The numbers that follow are not calculations or measurements: all are machine-learned estimates of what the specified method would give. Some random noise has been added.

In the ML-r²SCAN description of the Au_i defect sitting between the V₃Sn (relaxed from COD 1540204) film and the Si (111) surface (remark: an idealized interface), the segregation energy per atom (most stable interface position minus a position inside the semiconductor) is -2.5 eV.
Modelling the S_i defect at the buried interface of PtGe₂-covered Ge (111) (remark: an idealized interface) with ML-r²SCAN, one finds that the segregation energy (final minus initial energy as the dopant leaves the semiconductor interior for the best interface site) is -1.5 eV.
Question: For As at a site normally held by Si at the interface that Si (001) forms with a-Zr₀.₉Y₀.₁O₁.₉₅ (remark: an idealized interface; a learned potential made the glass), what is the segregation energy (negative when the best interface site is more stable than a site inside the semiconductor) in ML-r²SCAN? Answer: -0.2 eV.
In the case of one Cu atom in an interstitial position at the plane of contact between V₃Sn (relaxed from COD 1540204) and Si (110) (remark: an idealized interface), the segregation energy (final minus initial energy as the dopant leaves the semiconductor interior for the best interface site) from ML-r²SCAN is -1.6 eV.
ML-r²SCAN puts the solute segregation energy (energy with the dopant at its preferred interface site less that with it in the semiconductor) for an interface between a-Al₀.₇Ca₀.₃O₁.₃₅ and SiGe₃ (001) containing a substitutional Sn atom (remark: an idealized interface; a learned potential made the glass) at about -0.1 eV.
We consider the Bi-on-Si substitution in the interfacial region of NbB₂/Si (110) (remark: an idealized interface), for which the ML-r²SCAN dopant segregation energy is -1.9 eV.
ML-r²SCAN | one W atom in an interstitial position at an interface site in the ScNiGa₂/Si (001) stack (remark: an idealized interface) | interfacial segregation energy | -2.3 eV
Result for substitutional B on the Ge site at the interface of Ge (111) with an overlayer of Ni₃Ge (remark: an idealized interface), ML-r²SCAN level, interface segregation energy (lowest-energy interface site minus semiconductor bulk site): -0.51 eV.
Next is substitutional B on the Si site at the interface of a-SiO₂ on Si (001) (remark: an idealized interface; a learned potential made the glass), where ML-r²SCAN puts the minimum segregation energy (interface minus semiconductor interior, at the most favourable site) at -0.7 eV.
The ML-r²SCAN data give the segregation energy (energy change on moving the dopant from inside the semiconductor to its most stable interface site) for interstitial W in the interfacial region of CuZn/Si (111) (remark: an idealized interface) as -0.9 eV.
Entry for one Ag atom in an interstitial position at the boundary between Ge (001) and a film of Ni₃Si (remark: an idealized interface): ML-r²SCAN segregation energy = about -2.1 eV.
We consider the Pd interstitial at the junction of RhSi and Ge (001) (remark: an idealized interface), for which the ML-r²SCAN interfacial segregation energy (energy at the preferred interface site, taking the semiconductor interior as zero) is -1.8 eV.
As for a single C interstitial at the plane of contact between In (body-centred tetragonal) and SiGe (001) (remark: an idealized interface), the best-site segregation energy (interface minus semiconductor interior) with ML-r²SCAN comes out at -2.2 eV.
The table lists the ML-r²SCAN segregation energy (energy change on moving the dopant from inside the semiconductor to its most stable interface site) for Ag at an interstitial site at the TaB₂ (AlB2 type)/SiGe (110) interface (remark: an idealized interface) as -1.63 eV.
The value we adopt for the ML-r²SCAN dopant segregation energy of a single N interstitial at the interface of Si (110) with an overlayer of Mo₃Si (remark: an idealized interface) is -1.5 eV.
